Surrogate-model predictions

- YNi2(110)/Ti2O(0001) interface: ML-r2SCAN+rVV10 work of interfacial separation 4.39 J/m²
- Cmcm NiB(010) on Pnnm CuSe2(101): ML-r2SCAN+rVV10 work of interfacial separation 1.25 J/m²
- Ni3Si(110)/ZnF2(101) interface: ML-r2SCAN+rVV10 (remark: this method failed a lab check: work of separation) work of interfacial separation 1.21 J/m²
- Pbcn Mo2C(010) on P6/mmm FeSn(0001): ML-r2SCAN+rVV10 work of interfacial separation 4.16 J/m²
- ScAl3(110)/RuAl(110) interface: ML-r2SCAN+rVV10 work of interfacial separation 4.13 J/m²
- Fm-3m ScB12(111) on Fd-3m LaRh2(111): ML-r2SCAN+rVV10 work of interfacial separation 4.47 J/m²
- Cmce KO(110) on Fm-3m HgF2(100): ML-r2SCAN+rVV10 work of interfacial separation 1.25 J/m²
- NdHg(111)/IrGe4(0001) interface: ML-r2SCAN+rVV10 work of interfacial separation 2.51 J/m²
- LaRh(010)/Nb5Te4(110) interface: ML-r2SCAN+rVV10 work of interfacial separation 1.19 J/m²
- Pm-3n W(110) on Pm-3n Nb3Ge(100): ML-r2SCAN+rVV10 work of interfacial separation 5.2 J/m²
- HoMg(100)/Na2HgO2(001) interface: ML-r2SCAN+rVV10 (remark: this method failed a lab check: work of separation) work of interfacial separation 2.48 J/m²
- Ce(001) on a Nb2O5(111) substrate: ML-r2SCAN+rVV10 (remark: this method failed a lab check: a work of adhesion's change between two substrates) work of separation (WoS) 2.64 J/m²
- Im-3m Nb(100) on Fm-3m CaS(100): ML-r2SCAN+rVV10 (remark: this method failed a lab check: work of separation) work of interfacial separation 1.17 J/m²
- NbRu(111)/BaNb7O9(001) interface: ML-r2SCAN+rVV10 work of interfacial separation 2.42 J/m²
- I41/a CaMoO4(001) on Fm-3m Rb2SnCl6(100): ML-r2SCAN+rVV10 work of interfacial separation 0.27 J/m²
- V6Si5(010)/YB2(10-10) interface: ML-r2SCAN+rVV10 work of interfacial separation 4.9 J/m²